Estimated by a model fitted to DFT

According to estimated r2SCAN, diffusion of carbon-site calcium via carbon vacancies in SiC (space group P6_3mc) (4H, doubly positive) has a migration barrier of 4.91 eV.
According to ML-r2SCAN, Cr migration by the interstitial mechanism in ZrO2 (space group P42/nmc) (tetragonal, charge +2) has a migration barrier of 2.25 eV.